Estimates, from a fitted model

Columns: ML-estimated formation energy [eV/atom]; ML-estimated bulk modulus [GPa]; ML-estimated Debye temperature Θ_D [K]
strontium telluride (SrTe2) | -1.29 36.4 200
NiTe6S13 | -0.06 21.3 200
Mo-Pt compound Mo1.47Pt0.53 | -0.14 294 360
Br18Cs2PbTa6 | -1.20 19.6 130
HfSi2.34Zn0.66 | -0.47 124 440
zirconium vanadium oxide (Zr0.8V0.2O2) | -3.51 186 540
zinc cobalt oxide (Zn0.39Co2.61O4) | -1.37 233 540
LiGa2H2N3 | -0.55 67 500